glassy silicon aluminum strontium oxide (Si0.51Al0.27Sr0.22O1.645)
functional: ML-r²SCAN with HSE06's shift
remark: a learned potential made the glass; this method failed a lab check
estimated optical band gap E_g from the Tauc plot: 6.36 eV

glassy Mg-B-As (46 at.% B and 7 at.% As, balance Mg)
functional: ML-r²SCAN with HSE06's shift
remark: a learned potential made the glass; this method failed a lab check
estimated optical band gap E_g from the Tauc plot: 2.47 eV

melt-quenched amorphous In-B (31 at.% B, balance In)
functional: ML-r²SCAN with HSE06's shift
remark: a learned potential made the glass; this method failed a lab check
estimated optical band gap E_g from the Tauc plot: 1.19 eV

glassy B-Y-O (cation ratio B:Y = 72:28)
functional: ML-r²SCAN with HSE06's shift
remark: a learned potential made the glass; this method failed a lab check
estimated optical band gap E_g from the Tauc plot: 6.75 eV

glassy silicon yttrium lithium oxide (Si0.58Y0.26Li0.16O1.63)
functional: ML-r²SCAN with HSE06's shift
remark: a learned potential made the glass; this method failed a lab check
estimated optical band gap E_g from the Tauc plot: 6.56 eV

amorphous Ta61Na33Si6 oxide
functional: ML-r²SCAN with HSE06's shift
remark: a learned potential made the glass; this method failed a lab check
estimated optical band gap E_g from the Tauc plot: 4.77 eV

glassy As-S-Si-Te (28 at.% S, 24 at.% Si and 15 at.% Te, balance As)
functional: ML-r²SCAN with HSE06's shift
remark: a learned potential made the glass; this method failed a lab check
estimated optical band gap E_g from the Tauc plot: 1.40 eV

glassy SiBaSrON (23.7 at.% Si, 11.6 at.% Ba, 9.4 at.% Sr, 28.7 at.% O and 26.5 at.% N)
functional: ML-r²SCAN with HSE06's shift
remark: a learned potential made the glass; this method failed a lab check
estimated optical band gap E_g from the Tauc plot: 3.81 eV

glassy zinc gallium silicon germanium oxide (Zn0.49Ga0.34Si0.13Ge0.04O1.34)
functional: ML-r²SCAN with HSE06's shift
remark: a learned potential made the glass; this method failed a lab check
estimated optical band gap E_g from the Tauc plot: 3.17 eV

glassy Ge-Te-Se-Sn (29 at.% Te, 21 at.% Se and 19 at.% Sn, balance Ge)
functional: ML-r²SCAN with HSE06's shift
remark: a learned potential made the glass; this method failed a lab check
estimated optical band gap E_g from the Tauc plot: 0.52 eV

amorphous As22In28S50
functional: ML-r²SCAN with HSE06's shift
remark: a learned potential made the glass; this method failed a lab check
estimated optical band gap E_g from the Tauc plot: 1.52 eV

amorphous 45.6TeO2–17Bi2O3–26.9ZrO2–10.5HfO2 (mol%)
functional: ML-r²SCAN with HSE06's shift
remark: a learned potential made the glass; this method failed a lab check
estimated optical band gap E_g from the Tauc plot: 3.68 eV

amorphous Cr84Co16 oxynitride with 50% N
functional: ML-r²SCAN with HSE06's shift
remark: a learned potential made the glass; this method failed a lab check
estimated optical band gap E_g from the Tauc plot: 2.91 eV

glassy SiAlON (26.1 at.% Si, 9.6 at.% Al, 59.8 at.% O and 4.5 at.% N)
functional: ML-r²SCAN with HSE06's shift
remark: a learned potential made the glass; this method failed a lab check
estimated optical band gap E_g from the Tauc plot: 6.36 eV

glassy Ge-S-Ag (32 at.% S and 21 at.% Ag, balance Ge)
functional: ML-r²SCAN with HSE06's shift
remark: a learned potential made the glass; this method failed a lab check
estimated optical band gap E_g from the Tauc plot: 0.45 eV

glassy calcium boron zirconium oxide (Ca0.47B0.46Zr0.07O1.3)
functional: ML-r²SCAN with HSE06's shift
remark: a learned potential made the glass; this method failed a lab check
estimated optical band gap E_g from the Tauc plot: 5.99 eV

glassy TiZrON (21.9 at.% Ti, 16.5 at.% Zr, 30.8 at.% O and 30.8 at.% N)
functional: ML-r²SCAN with HSE06's shift
remark: a learned potential made the glass; this method failed a lab check
estimated optical band gap E_g from the Tauc plot: 2.93 eV

amorphous Si82Ba10W8 oxynitride with 16% N
functional: ML-r²SCAN with HSE06's shift
remark: a learned potential made the glass; this method failed a lab check
estimated optical band gap E_g from the Tauc plot: 4.54 eV

glassy S-Ag-In (33 at.% Ag and 26 at.% In, balance S)
functional: ML-r²SCAN with HSE06's shift
remark: a learned potential made the glass; this method failed a lab check
estimated optical band gap E_g from the Tauc plot: 1.09 eV

glassy silicon yttrium aluminum oxide (Si0.6Y0.26Al0.14O1.8)
functional: ML-r²SCAN with HSE06's shift
remark: a learned potential made the glass; this method failed a lab check
estimated optical band gap E_g from the Tauc plot: 6.54 eV

glassy ScSiON (26.1 at.% Sc, 12.8 at.% Si, 53.8 at.% O and 7.3 at.% N)
functional: ML-r²SCAN with HSE06's shift
remark: a learned potential made the glass; this method failed a lab check
estimated optical band gap E_g from the Tauc plot: 4.78 eV

glassy aluminum silicon hafnium oxide (Al0.51Si0.39Hf0.1O1.745)
functional: ML-r²SCAN with HSE06's shift
remark: a learned potential made the glass; this method failed a lab check
estimated optical band gap E_g from the Tauc plot: 6.21 eV

amorphous Sr45Fe31La24 oxide
functional: ML-r²SCAN with HSE06's shift
remark: a learned potential made the glass; this method failed a lab check
estimated optical band gap E_g from the Tauc plot: 4.30 eV

amorphous C54K25Ba21 oxide
functional: ML-r²SCAN with HSE06's shift
remark: a learned potential made the glass; this method failed a lab check
estimated optical band gap E_g from the Tauc plot: 5.80 eV